Formula; Space group; System; Functional; Remark; Charge-state transition level (0/-1) referenced to the VBM [eV]
MoO3; P21/m; Pm_Mo; ML-HSE06 hybrid DFT; "further charges may be stable; 4f levels left out"; 2.13
La3BeAlS7; P63; Ge_La; ML-r2SCAN with HSE06 band edges; further charges may be stable; 0.73
LaTa3N6; P21/m; W_Ta; ML-r2SCAN with HSE06 band edges; further charges may be stable; 1.51
C4H3ClO4; P21/c; Be_O; ML-HSE06 hybrid DFT; further charges may be stable; 2.94